# Surrogate-model predictions for real and hypothetical materials (not first-principles results)

ML-DFT (r2SCAN) gives amorphous Zr77Ca23 (remark: a learned potential made the glass) a ρ of 4.87 g/cc.

an ML model of a dielectric-dependent hybrid+SOC predicts that PbSnO3/Sr0.5Pb0.5ZrO3 on KTaO3(001) (remark: this method failed a lab check) has a barrier height for electrons going from PbSnO3 to Sr0.5Pb0.5ZrO3 of 1.42 eV.

ML-r2SCAN+D4 predicts that the (0001) surface of TbSiSe3 (space group R-3) has a specific surface energy of 0.09 J/m².

ML-r2SCAN+rVV10 with HSE06 band edges predicts that Se vacancy in Zr3SeS5 (space group Cm) (in the growth that favours it most) (remark: further charges may be stable) has a defect formation enthalpy with the Fermi energy at midgap of 1.10 eV.